Machine-learning estimates, not calculations

| Crystal | Space group | System | Theory | Binding energy (Fermi level in the middle of the gap, energy cost of separating the pair) [eV] |
|---|---|---|---|---|
| 4H-SiC | P63mc | Al on C's site next to Al on Si's site | ML-HSE06 | -0.01 |